Learned estimates of DFT results for materials that may not exist:

With ML-r²SCAN+rVV10, we obtain for the (110) ordered BeTe₀.₅Se₀.₅ surface [I4̄2d] (from the bulk band edges) an ionization potential of 5.72 eV.

With ML-r2SCAN, we obtain for the (001) Y₃WN₅ surface [C2/m] (from the bulk band edges) an ionization potential of 4.69 eV.

With ML-r²SCAN+rVV10, we obtain for the (011̄8) Ca₄As₂Se surface [R3̄m] (from the bulk band edges) an ionization potential of 3.83 eV.

With ML-HSE06, we obtain for the (110) Li₃TaO₄ surface [I4̄3m] (from the bulk band edges) an ionization potential of 7.41 eV.

Calculations on the (112̄0) BeZrO₃ surface [R3̄c] (from the bulk band edges) with ML-HSE06 yield an ionization potential of 8.34 eV.

Calculations on the (001) CuBSe₄ surface [P2₁/m] (from the bulk band edges) with ML-r2SCAN yield an ionization potential of 4.98 eV.

With ML-HSE06, we obtain for the (010) surface of C4H3Cl4O4Rb [Cc] (from the bulk band edges) an ionization potential of 7.36 eV.

Calculations on the (101̄1) Tl₂CaS₂ surface [R3̄m] (from the bulk band edges) with ML-HSE06 yield an ionization potential of 4.19 eV.

With ML-r2SCAN, we obtain for the (011̄5) NaVO₃ surface [R3̄c] (from the bulk band edges) an ionization potential of 7.56 eV.

With ML-HSE06, we obtain for the (111̄) AlNbO₄ surface [Cm] (from the bulk band edges) an ionization potential of 8.24 eV.

Calculations on the (10-14) surface of Ti2N2S [P-3m1] (from the bulk band edges) with ML-HSE06 yield an ionization potential of 5.54 eV.

With ML-r2SCAN, we obtain for the (101) ZnWO₄ surface [I4₁/a] (from the bulk band edges) an ionization potential of 7.39 eV.

With ML-r2SCAN, we obtain for the (010) SmAgUO₅ surface [Pca2₁] (from the bulk band edges) (remark: 4f levels left out) an ionization potential of 6.12 eV.

Calculations on the (0001) CsMgBe₃F₉ surface [P6̄c2] (from the bulk band edges) with ML-r2SCAN yield an ionization potential of 9.05 eV.

Calculations on the (010) SrWO₄ surface [P2/c] (from the bulk band edges) with ML-HSE06 yield an ionization potential of 8.15 eV.

Calculations on the (100) RbK₂BAs₂ surface [C2/c] (from the bulk band edges) with ML-r²SCAN+rVV10 yield an ionization potential of 2.53 eV.

Calculations on the (120) ordered Ba₀.₇₅Ca₀.₂₅O surface [Amm2] (from the bulk band edges) with ML-HSE06 yield an ionization potential of 3.70 eV.

With ML-r2SCAN, we obtain for the (0001) surface of AgScFe2O4 [P-6m2] (from the bulk band edges) an ionization potential of 3.58 eV.

With ML-HSE06, we obtain for the (010) AuSbSe surface [Pca2₁] (from the bulk band edges) an ionization potential of 5.25 eV.

With ML-HSE06, we obtain for the (111̄) BiCuTeS surface [P2₁/c] (from the bulk band edges) an ionization potential of 5.07 eV.

With ML-HSE06, we obtain for the (100) K₂Al₄SnTe₈ surface [C2] (from the bulk band edges) an ionization potential of 5.30 eV.

Calculations on the (10-10) surface of YLuAl6Sb8 [P-6] (from the bulk band edges) with ML-HSE06 yield an ionization potential of 4.87 eV.

Calculations on the (010) GaI₃ surface [Cmcm] (from the bulk band edges) with ML-r²SCAN+rVV10 yield an ionization potential of 6.24 eV.

With ML-r2SCAN, we obtain for the (001) LaYAs₂O₈ surface [I4₁/a] (from the bulk band edges) an ionization potential of 7.62 eV.

Calculations on the (100) ZrCoSb surface [F4̄3m] (from the bulk band edges) with ML-r2SCAN yield an ionization potential of 4.21 eV.

With ML-HSE06, we obtain for the (102) Sr₃YBiPtO₉ surface [P2₁] (from the bulk band edges) an ionization potential of 6.15 eV.

Calculations on the (120) CsSnI₃ surface [Pnma] (from the bulk band edges) with ML-r²SCAN+rVV10 yield an ionization potential of 5.23 eV.

Calculations on the (001) RbTa₄Cl₁₁ surface [Pmma] (from the bulk band edges) with ML-r²SCAN+rVV10 yield an ionization potential of 4.46 eV.

Calculations on the (010) PrBr₂Cl surface [P2₁/m] (from the bulk band edges) with ML-HSE06 (remark: 4f levels left out) yield an ionization potential of 7.95 eV.

With ML-HSE06, we obtain for the (010) surface of Ca2Si3O8 [C2/m] (from the bulk band edges) an ionization potential of 7.13 eV.

With ML-HSE06, we obtain for the (010) Ag₂SO₄ surface [Fddd] (from the bulk band edges) an ionization potential of 7.33 eV.

With ML-HSE06, we obtain for the (0001) MgAs₂Br₂ surface [R3̄m] (from the bulk band edges) an ionization potential of 5.76 eV.